Surrogate-model predictions

## ferroelectric orthorhombic hafnium oxide, (La_Hf–Vac_Hf) defect complex
ML-HSE06 hybrid DFT results
remark: shallow levels aren't counted
transition level above valence band (0/-1): 1.11 eV